Estimates, from a fitted model

Columns: ML-estimated lattice parameter c [Å]; ML-estimated atomic volume Ω [Å³ per atom]
ErAuAs2 (P4/nmm): 9.69, 19.73
hexagonal Ca₃Ni₂Sn₄ (P6₃/mmc): 7.86, 23.3
tetragonal Ce₅Si₄ (P4₁2₁2): 9.99, 26.0
hexagonal TmSnFe (P6̄2m): 4.479, 20.2
Os0.8Co0.2 (P63/mmc): 4.735, 13.40
KBa2 (P63/mmc): 13.04, 65.9
tetragonal Sr₂Ru₀.₁Fe₀.₉O₄ (I4/mmm): 13.62, 13.28
hexagonal Li₂Ni₁₂Si₇ (P6̄): 4.446, 11.70
trigonal LaAg₂ (P3̄m1): 4.679, 24.1
hexagonal DyFe₁.₇Al₁.₃ (P6₃/mmc): 8.83, 16.78
rhombohedral KEuO₂ (R3̄m): 17.30, 16.80
Sm2IBrO2 (P4/nmm): 10.28, 23.0
SrNdFe2O5 (P4/mmm): 8.47, 12.71
hexagonal Ce₆DySn₆ (P6/mmm): 7.33, 30.0
tetragonal CaV₂Zn₂O₈ (I4₁/acd): 11.24, 12.61
rhombohedral LiAl₃Zn₆H₄₂Se₂O₃₈ (R3̄): 11.71, 9.17